Rough figures, taken from calculations and perturbed at random

Q: What does approximate DFT-HSE06 give for a nearest-neighbor Lu_Hf–S_O pair in monoclinic HfO2 (P2_1/c) (remark: a level of Lu_Hf–S_O may be missing)?
A: The transition level above valence band (+3/+1) is 1.69 eV.